Estimates, from a fitted model

Columns: ML-estimated atomic volume [Å³]; ML-estimated formation enthalpy [eV/atom]; ML-estimated thermal conductivity k [W m⁻¹ K⁻¹]
CuH$_{6}$Au$_{2}$C$_{4}$N$_{6}$, 12.6 0.23 1.8
Na$_{11}$Tb$_{2}$Ge$_{6}$Bi$_{3}$O$_{25}$, 14.4 -2.1 1.3
Cs$_{2}$TeI$_{6}$O$_{18}$, 17.2 -0.72 0.9
Na2MgF4, 12.0 -3.4 4.9
AgC3B3O, 10.7 -0.37 11
AgFTe$_{2}$, 24 -0.64 9
KNaTl$_{6}$Mo$_{4}$O$_{16}$, 18.3 -1.7 0.9
HfAg$_{2}$S$_{3}$O$_{12}$ (C2/m), 13.3 -1.7 1.2
Rb$_{2}$KEuBr$_{6}$, 39 -2.0 0.9
Gd$_{0.25}$Er$_{1.75}$Te$_{4}$SO$_{14}$, 14.5 -2.0 1.1
Rb$_{3}$Zn$_{2}$Cl$_{7}$ (Ccce), 29 -1.9 0.77
Ti9W3N16, 9.9 -1.3 10
La$_{1.83}$Y$_{0.17}$O$_{3}$, 17.5 -3.8 2.8
Pr$_{2}$B$_{3}$Br, 17.7 -0.9 14
NaSbPbS$_{3}$ (P2$_{1}$/c), 25 -0.65 0.60
H$_{5}$C$_{6}$BrY$_{2}$, 12.2 -0.44 3.1
LiSb$_{2}$PtO$_{6}$, 11.7 -1.5 4.3
BiDyO$_{3}$, 15.2 -2.5 1.5
Sr$_{2}$Ta$_{6}$Te$_{2}$O$_{21}$, 14.1 -2.8 1.6
O$_{0.14}$C$_{6.86}$BrNF$_{4}$, 14.0 -0.45 2.1
V$_{4}$InSe$_{8}$, 21 -0.8 1.9
Ag$_{0.2}$Na$_{1.8}$VFeF$_{7}$, 13.0 -2.9 1.7
Gd$_{3}$Al$_{7}$, 21 -0.51 16
Cs$_{3}$Ba$_{3}$V$_{4}$O$_{16}$, 18.2 -2.7 1.4